ML-r2SCAN gives Y3Mg2Ta2PdZn (Amm2) a L* of 81.5.

ML-r2SCAN predicts that Fe2Pt3Al (Cmmm) has a θ_D of 342 K.